Machine-learning estimates, not calculations

With ML-estimated HSE06, we obtain for the nearest-neighbour configuration of B occupying one Zr site and the F-on-O substitution in Hf0.5Zr0.5O2 in hafnia's polar orthorhombic form, with Hf and Zr in alternate (001) planes (remark: shallow levels aren't counted) a thermodynamic charge transition level (0/-2) from the valence band of 5.13 eV. With surrogate r2SCAN, we obtain for Ta_int(+4) in SiGe (ordered zinc-blende) an energy barrier for diffusion (excluding formation) of 2.03 eV. With ML-r2SCAN, we obtain for interstitial Co atoms in the +2 charge state in zinc-blende ZnSe an activation energy for migration of 0.41 eV. With estimated HSE06, we obtain for the Al_Si-Mg_C pair in zinc-blende SiC (remark: shallow levels aren't counted) a transition level above valence band (+1/0) of 1.07 eV.